Approximate values: calculated results with some random noise added.

Note that the approximate r²SCAN+rVV10 with HSE06 band edges conduction band offset ΔEc (positive if lower in InN) for the tetragonal InPS4 (100)/hexagonal InN (11-20) interface is 2.2 eV.
If you need the conduction band offset ΔEc (positive if lower in RbHoS2) for the rhombohedral CaCN2 (01-12)/rhombohedral RbHoS2 (0001) interface (remark: 4f levels left out), approximate r²SCAN+rVV10 with HSE06 band edges gives about -0.79 eV.
Based on approximate r²SCAN+rVV10 with HSE06 band edges, the conduction band offset ΔEc (positive if lower in AlAs) for P63/m Si3N4(10-10) on F-43m AlAs(110) is estimated at 3.0 eV.
For the monoclinic B4C (010)/SiO2 (110) [I-42d] interface, the conduction band offset ΔEc (positive if lower in SiO2) at the approximate r²SCAN+rVV10 with HSE06 band edges level of theory is -0.8 eV.
